Surrogate-model predictions

O3Sc2 [Ia-3, cubic], diffusion of O-site C via O vacancies, bixbyite, doubly negative
functional: ML-predicted r²SCAN
migration barrier: 2.91 eV

zinc-blende CSi, complex of a Ru dopant on a C site and a Cd dopant on a C site
functional: ML-HSE
E_bind ((Cd_C-Ru_C)^0 formed from Cd_C^2- + Ru_C^2+, energy released on pairing): 2.12 eV

cubic AsB [F-43m, cubic], complex of a Mg dopant on a B site and a Fe dopant on a B site
functional: ML-predicted HSE
E_bind ((Fe_B-Mg_B)^0 formed from Fe_B^+ + Mg_B^-, energy released on pairing): 0.51 eV

2H-S2W [P6_3/mmc, hexagonal], complex of a Ti dopant on a W site and an As dopant on a W site
functional: estimated HSE
E_bind (neutral defects, energy released on pairing): 0.1 eV

GaInO4Zn [P2/m, monoclinic], complex of a Sr dopant on an In site and a Re dopant on a Zn site, long-range-ordered alloy
functional: ML-HSE
remark: shallow levels aren't counted
transition level ε(0/+) measured from the VBM: 2.93 eV

alpha-OSn [P4/nmm, tetragonal], complex of interstitial Cr and a Nb dopant on a Sn site
functional: ML-predicted HSE
E_bind (Fermi energy at mid-gap, energy released on pairing): -0.15 eV

monoclinic HfO2 [P21/c], Al on Hf's site next to Sr on Hf's site
functional: estimated HSE
remark: shallow levels aren't counted
transition level ε(3−/−) measured from the VBM: 1.98 eV

alpha-quartz O2Si, complex of a missing Si atom and a Ca dopant on a Si site
functional: estimated HSE
E_bind ((Ca_Si-v_Si)^0 formed from Ca_Si^0 + v_Si^0, energy released on pairing): 4.19 eV

wurtzite AlN [P63mc], Na on Al's site next to interstitial Ni
functional: ML-predicted HSE
remark: shallow levels aren't counted
transition level ε(0/+) measured from the VBM: 0.92 eV

cubic Y2O3 [Ia-3], F on O's site next to interstitial Mn
functional: ML-HSE
remark: shallow levels aren't counted
transition level ε(2−/−) measured from the VBM: 5.37 eV

wurtzite BeO [P63mc], Si on Be's site next to interstitial N
functional: ML-predicted HSE
E_bind ((Si_Be-N_i)^3+ formed from Si_Be^2+ + N_i^+, energy released on pairing): -1.73 eV

zinc-blende SZn, complex of an Y dopant on a Zn site and a Ta dopant on a Zn site
functional: ML-estimated HSE
remark: shallow levels aren't counted
transition level ε(0/+) measured from the VBM: 2.61 eV